Machine-learning estimates for known or invented materials (not simulated directly)

crystal & space group & system & theory & result \\
\hline
CdBi2O4 & Fd-3m & at 300 K & ML-r²SCAN & lattice thermal conductivity κL 2.93 W/(m·K) \\
Bi3ScS6 & R-3 & - & ML-r2SCAN + spin-orbit coupling & CB spin-splitting coefficient α 0.0000 eV Å \\
tetragonal Mg2Cu2CoO2S2 & I4/mmm & - & ML-r²SCAN & predicted slope of Eg versus the natural logarithm of volume -3.77 eV \\
orthorhombic nickel cadmium phosphide (Ni5Cd6P) & Cmmm & - & ML-r²SCAN & interband contribution to ε2 at 1.25 eV 26.8 \\
tetragonal Pd9AgZn2 intermetallic & P4/mmm & - & ML-r²SCAN & lowest free-carrier plasma energy 4.87 eV \\
CaHf(SO4)3 & R3c & - & ML-r²SCAN & ionic dielectric constant 4.18 \\
orthorhombic cerium bismuth oxide (CeBiO3) & Pnma & - & ML-r²SCAN & magnetization 0.128 T \\
tetragonal K3Nb2O6F & I4/mmm & (301) surface, from the bulk band edges & ML-HSE & conduction band minimum below the vacuum level 2.85 eV \\
orthorhombic cesium sodium aluminum arsenide (Cs2NaAlAs2) & Ibam & - & ML-r2SCAN + spin-orbit coupling & coefficient α of the SOC-induced valence-band spin splitting 0.0000 eV Å \\
trigonal CdWTeO6 & P-31c & - & ML-r²SCAN & vibrational free energy F_vib at T = 200 K 47.5 meV/atom \\
tetragonal VNiRuGa intermetallic & I-4m2 & - & ML-r²SCAN & ρλ 32.7 ×10⁻¹⁶ Ω m² \\
HfGaNi2Ge4Mo2 & Pnma & - & ML-r²SCAN & mass density 9.6 g/cc \\
P213 RhSi(100) on a Fm-3m Co2MnSi(110) substrate & - & - & ML-r2SCAN+rVV10 & work function difference (film minus the substrate) -0.13 eV \\
IrNiCa4 & I4/mcm & - & ML-r²SCAN & dip reflectivity R_dip 41.0 % \\
hexagonal Hf5Al intermetallic & P-62m & - & ML-r²SCAN & vt 2.24 km/s \\
Sc4AlNi9Mo4 & Cmmm & - & ML-r²SCAN & unscreened free-carrier plasma energy ħω_p 2.94 eV \\